Machine-learning estimates, not calculations

With ML-estimated HSE06, we obtain for a tin atom occupying a gallium site paired with a fluorine atom at an interstitial site in monoclinic Ga2O3 (remark: shallow levels aren't counted) a ε(+1/0) referenced to the valence band edge of 0.78 eV. Calculations on the Ag_C-B_Si pair in 4H-SiC with ML-estimated HSE06 yield a binding energy in the neutral charge state of 3.06 eV. Calculations on Zn at a site normally held by Mo immediately neighbouring substitutional La on the Mo site in 2H-MoS2 [P63/mmc] with surrogate HSE06 yield a binding energy of the neutral pair of 1.3 eV. With ML-HSE06, we obtain for Ag on Si's site next to a vacancy of Si in diamond cubic Si [Fd-3m] a complex binding energy for total charge -2 of 3.02 eV. Calculations on an extra Co atom between lattice sites immediately neighbouring a single H interstitial in C [Fd-3m] with ML-HSE06 yield a binding energy (positive if they attract) (Co_i(+1) + H_i(0) → Co_i–H_i(+1)) of 0.78 eV. Calculations on Br in interstitial configuration with charge -1 in YF3 (orthorhombic) with ML-estimated HSE06 yield an activation energy for migration of 0.78 eV. Calculations on the P_Hf substitutional defect and W on the Hf sublattice on neighbouring sites in HfO2 [Pca21] with surrogate HSE06 yield a binding energy (positive if they attract) (P_Hf(-1) + W_Hf(-1) → P_Hf–W_Hf(-2)) of 0.26 eV. With ML-HSE06, we obtain for the Re_Zr substitutional defect immediately neighbouring the N_i defect in monoclinic ZrO2 a binding energy in the neutral charge state of 2.12 eV. Calculations on a lithium atom at an interstitial site beside gallium at a silicon site in zinc-blende SiGe (an ordered alloy) with ML-estimated HSE06 yield a binding energy (positive if they attract) (Fermi level at the conduction band's bottom) of 0.43 eV. With surrogate r2SCAN, we obtain for H(i)(-1) in SiO2 [P3221] (α-quartz) a kinetic barrier to long-range diffusion of 0.75 eV. With estimated HSE06, we obtain for the B_Si-Fe_Si complex in zircon (ZrSiO4) an energy lowering upon pairing, B_Si(-1) + Fe_Si(-1) → B_Si–Fe_Si(-2) of -0.12 eV. Calculations on the Li_Zn substitutional defect adjacent to Be at a site normally held by Zn in InGaZnO4 [P2/m] (an ordered alloy) with ML-estimated HSE06 yield a binding energy (positive if they attract) (Be_Zn(0) + Li_Zn(-1) → Be_Zn–Li_Zn(-1)) of 0.05 eV. Calculations on an Ag_Zn substitution next to lanthanum substituting for zinc in wurtzite ZnO [P63mc] with estimated HSE06 yield a pair binding energy for a Fermi level at the conduction band's bottom of 0.54 eV. Calculations on the nearest-neighbour pair of substitutional Be on the Ga site and the Na_Ga substitutional defect in wurtzite GaN with estimated HSE06 (remark: shallow levels aren't counted) yield a transition level above valence band (-1/-2) of 1.14 eV. Calculations on a nearest-neighbor pair of substitutional antimony on the germanium sublattice and cadmium in place of one germanium atom in rutile GeO2 with ML-estimated HSE06 (remark: shallow levels aren't counted) yield a 0/-1 thermodynamic level below the CBM of 2.82 eV. With estimated r2SCAN, we obtain for the +1 state of interstitial Pd atoms in WSe2 [P63/mmc] (bulk 2H) a migration barrier of 0.77 eV. Calculations on Zr at a site normally held by W in the first coordination shell of Cd occupying one W site in bulk 2H-WS2 with ML-HSE06 yield an energy lowering upon pairing, Cd_W(0) + Zr_W(0) → Cd_W–Zr_W(0) of 0.63 eV. Calculations on Mo in interstitial configuration in the +2 charge state in SnO2 [P42/mnm] (rutile) with surrogate HSE06 yield a rate-limiting migration barrier of 1.39 eV. With surrogate HSE06, we obtain for oxygen migration by the interstitial mechanism in GaP [F-43m] (zinc-blende, charge -2) a migration barrier of 1.81 eV. With ML-HSE06, we obtain for a vacant Sc site next to a vacant Sc site in bixbyite Sc2O3 a complex binding energy with E_F at mid-gap of -1.78 eV. With ML-predicted HSE06, we obtain for B on Si's site next to interstitial Be in hafnon, HfSiO4 a pair binding energy at total charge -1 of 0.39 eV. Calculations on substitutional Re on the Zn sublattice diffusing with a Zn vacancy in charge state -1 in ZnS (zinc-blende) with estimated r2SCAN yield a kinetic barrier to long-range diffusion of 1.85 eV. With surrogate HSE06, we obtain for S on As's site next to Te on As's site in zinc-blende AlAs (remark: shallow levels aren't counted) an energy of the +2/0 transition above the valence band top of 1.93 eV. With ML-estimated HSE06, we obtain for the 1NN complex of Hf at a site normally held by In with substitutional Sc on the In site in bixbyite In2O3 [Ia-3] a reaction energy gain for Hf_In(+1) + Sc_In(+1) → Hf_In–Sc_In(+2) of -0.15 eV.